Machine-learning estimates, not calculations

ML-HSE06 hybrid DFT gives a Ta substitutional on Al adjacent to a Sc substitutional on Al in wurtzite aluminum nitride (P6_3mc) (remark: shallow levels aren't counted) a (+/0) defect level above the top of the valence band of 4.23 eV.
surrogate HSE06 hybrid DFT predicts that Fe in an interstitial position adjacent to a Ni substitutional on Si in zinc-blende Si0.5Ge0.5 (F-43m) (atomically ordered alloy) (remark: shallow levels aren't counted) has a (0/-) defect level above the top of the valence band of 0.67 eV.
ML-estimated HSE06 hybrid DFT gives a P substitutional on O adjacent to a Mg substitutional on Al in α-aluminum oxide (R-3c) (remark: shallow levels aren't counted) a (3+/2+) defect level above the top of the valence band of 1.44 eV.
ML-HSE06 hybrid DFT predicts that a S substitutional on O adjacent to an As substitutional on O in monoclinic gallium(III) oxide (remark: shallow levels aren't counted) has a (3+/+) defect level above the top of the valence band of 1.64 eV.